Surrogate-model predictions for known or invented materials (not simulated directly).

Calculations on Ca3GaO (Pm-3m) with ML-r2SCAN+rVV10 yield a cohesive energy of 4.1 eV per atom.
With ML-r2SCAN, we obtain for CeY2 (Fm-3m) a lowest plasmon energy of 11 eV.
With ML-r2SCAN, we obtain for Ca4Sb3O4 (Amm2) a stiffness matrix element C66 of 38 GPa.
With ML-r2SCAN, we obtain for Ba3Pd3Rh (Amm2) a mean imaginary part of the interband dielectric function from 800 to 2500 nm of 21.
Calculations on the In0.3125Ga0.6875As/GaAs heterojunction on InP(001) with ML-HSE06 with spin–orbit coupling yield an estimated band gap of GaAs of 0.7 eV.
Calculations on RbClTcO4 (P21/c) with ML-r2SCAN yield a frequency of the highest phonon mode of 978 cm⁻¹.
Calculations on Pd7In (C2/m) with ML-r2SCAN yield an imaginary part of the interband dielectric function at 1.25 eV of 35.
With ML-r2SCAN, we obtain for CaInN (P4/nmm) a F_vib including zero-point energy at 50 K of 43 meV atom⁻¹.
Calculations on a-Ni0.66Zr0.34 with ML-r2SCAN (remark: a learned potential made the glass) yield a mean coordination number (MCN) of 12.
Calculations on Nb2C(201) (Pnma) on an Ag2GeS3(100) (Cmc21) substrate with ML-r2SCAN+rVV10 with HSE06 band edges (remark: this method failed a lab check) yield a Schottky barrier Φ_p of 1.1 eV.
Calculations on RbHfZnGeTe4 (I-4) with ML-r2SCAN and r2SCAN+rVV10 yield a R (below E_g) of 0.26.
With ML-r2SCAN, we obtain for Sr4Hf4Ga3Au3 (I-43d) a P-wave velocity V_P of 3.4 km s⁻¹.